formula & symmetry & system & method & remark & result \\
\hline
ScIr/BAs (001) & - & - & ML-r²SCAN & - & interface energy per unit area 0.67 J m⁻² \\
(20-1)-oriented NaLuMo2O8 surface & No. 2 & - & ML-RPBE & - & DFT-RPBE adsorption energy E_ads of S 1.37 eV \\
thallium in silver at 550 K & - & - & ML-r²SCAN & - & GB segregation free energy -0.25 eV \\
Mg3P2O8 (011) on top of cubic C (100) & - & - & ML-r2SCAN+rVV10 with HSE06 band edges & - & valence band offset ΔE_v (positive if lower in C) -2.42 eV \\
(110)-oriented Mg3Pt2Zn surface & No. 123 & - & ML-r²SCAN & - & WF 4.08 eV \\
amorphous Al-Si-O-N (cation ratio Al:Si = 57:43, N/(N+O) = 0.32) & - & - & an ML model of a learned potential & - & specific mass 2.82 g cm⁻³ \\
monolayer ZrS3 on Tl(10-10) & - & - & ML-r2SCAN+rVV10 with HSE06 band edges & this method failed a lab check & n-SBH 0.05 eV \\
RaCaCuSi3 & No. 69 & neutral Cu vacancy defect (Vac_Cu), Cu-rich & ML-r²SCAN & - & E_form 1.13 eV \\